KCuCl2 (R-3m), (10-14) facet by ML-r2SCAN+rVV10 => ionization potential 5.22 eV
KSnSe3 (Amm2), (011) surface by ML-r²SCAN => ionization potential 5.08 eV